In place of calculations or measurements, all entries below give a machine-learned model's estimate of what the named method would yield. Some random noise has been added.

The table lists the ML-estimated r2SCAN dopant segregation energy (positive if the dopant prefers the semiconductor interior to every interface site) for the B interstitial sitting between the HfSi2 (C49) film and the Ge(001) surface (remark: an idealized interface) as -4.4 eV.
As for a single Ni interstitial at the boundary between Si(001) and a film of NiGa (remark: an idealized interface), the segregation energy (best interface site versus semiconductor bulk, negative values favour pile-up) with ML-estimated r2SCAN comes out at -1.9 eV.
Note on Co at an interstitial site at the AuCu/Si(001) interface (remark: an idealized interface): best-site segregation energy (interface minus semiconductor interior) with ML-estimated r2SCAN is about -1.41 eV.
For one C atom in place of a host Si atom at the interface of W on Si(001) (remark: an idealized interface), the best-site segregation energy expected from ML-estimated r2SCAN is about -0.35 eV.
Here the segregation energy (final minus initial energy as the dopant leaves the semiconductor interior for the best interface site) for substitutional Ge on the Si site at the interface that Si(111) forms with Ir (fcc) (remark: an idealized interface) is given by ML-estimated r2SCAN as about -0.2 eV.
Result for an interstitial O atom located at the Si(110)/Ni2Ga3 boundary (remark: an idealized interface), ML-estimated r2SCAN level, segregation energy (minimum dopant energy over interface sites minus its energy within the semiconductor): -0.8 eV.
For the C_Ge substitutional defect where NbSi2 meets Ge(110) (remark: an idealized interface), the minimum segregation energy (interface minus semiconductor interior, at the most favourable site) expected from ML-estimated r2SCAN is -1.0 eV.
At the ML-estimated r2SCAN level, the segregation energy (negative when the best interface site is more stable than a site inside the semiconductor) for the Hf interstitial located at the Si(001)/ZrGe2 (C49) boundary (remark: an idealized interface) is about -2.1 eV.
Note on the Er3Si5/Ge(110) interface with Si at a site normally held by Ge (remark: an idealized interface): interfacial segregation energy (energy at the preferred interface site, taking the semiconductor interior as zero) with ML-estimated r2SCAN is 0.0 eV.
Turning to the V3Ge/Si(110) heterointerface hosting a single N interstitial (remark: an idealized interface), the ML-estimated r2SCAN segregation energy (energy change on moving the dopant from inside the semiconductor to its most stable interface site) amounts to -1.08 eV.
